Rough figures, taken from calculations and perturbed at random

We ran approximate r2SCAN on Be on interstitial sites with charge +2 in HfO2 (P21/c) (monoclinic) and found that its migration barrier (along [0 0 1]) is 0.4 eV.
We ran approximate HSE06 on one Al atom in place of a host Si atom next to the N_O substitutional defect in Si2N2O (Cmc21) and found that its -1/-2 level, VBM-referenced is 3.86 eV.
We ran approximate HSE06 on an empty Si lattice site in the first coordination shell of an interstitial O atom in β-Si3N4 (remark: v_Si–O_i(0) can rearrange into a lower defect; v_Si–O_i can rearrange into a lower defect; v_Si can rearrange into a lower defect) and found that its neutral complex dissociation energy is 2.06 eV.
When the W_In substitutional defect as a nearest neighbour of Al at a site normally held by In in bixbyite In2O3 is calculated with approximate HSE06, the binding energy (attraction positive) for Al_In(0) + W_In(+3) → Al_In–W_In(+3) is 0.49 eV.